amorphous SiO2/HfO2 interface modified by an oxide layer of 50 at.% Tm and 50 at.% V on a cation basis
functional: ML-DFT (r2SCAN)
remark: a learned potential made the glass; this method failed a lab check; the HfO2 is largely crystalline
ΔVT: -0.137 V

amorphous SiO2/HfO2 with an oxide layer of 75% Rb and 25% Nb
functional: ML-DFT (r2SCAN)
remark: a learned potential made the glass; this method failed a lab check; the HfO2 is largely crystalline
ΔVT: -1.645 V

amorphous SiO2/HfO2 with an oxide layer of Nd
functional: ML-DFT (r2SCAN)
remark: a learned potential made the glass; this method failed a lab check; the HfO2 is largely crystalline
ΔVT: -0.574 V

amorphous SiO2/HfO2 interface modified by an oxide layer of 75 at.% Ho and 25 at.% Ta on a cation basis
functional: ML-DFT (r2SCAN)
remark: a learned potential made the glass; this method failed a lab check; the HfO2 is largely crystalline
ΔVT: -0.235 V

amorphous SiO2/HfO2 interface modified by an oxide layer of 50 at.% Ag and 50 at.% Y on a cation basis
functional: ML-DFT (r2SCAN)
remark: a learned potential made the glass; this method failed a lab check; the HfO2 is largely crystalline
ΔVT: -0.855 V

amorphous SiO2/HfO2 interface modified by an oxide layer of 75 at.% Lu and 25 at.% Yb on a cation basis
functional: ML-DFT (r2SCAN)
remark: a learned potential made the glass; this method failed a lab check; the HfO2 is largely crystalline
ΔVT: -0.256 V

amorphous SiO2/HfO2 with an oxide layer of 75% Ho and 25% Gd
functional: ML-DFT (r2SCAN)
remark: a learned potential made the glass; this method failed a lab check; the HfO2 is largely crystalline
ΔVT: -0.367 V

amorphous SiO2/HfO2 interface modified by an oxide layer of 75 at.% Dy and 25 at.% Te on a cation basis
functional: ML-DFT (r2SCAN)
remark: a learned potential made the glass; this method failed a lab check; the HfO2 is largely crystalline
ΔVT: -0.418 V